| compound | method | remark | modulus of elasticity in tension [GPa] |
|---|---|---|---|
| amorphous hafnium silicon oxynitride (Hf0.91Si0.09O0.8N0.8) | ML-r2SCAN+rVV10 | a learned potential made the glass | 165 |